ML-r2SCAN and r2SCAN+rVV10 predicts that Na2PdP2 (No. 63) has a frequency of the highest polar LO mode of 488 cm-1.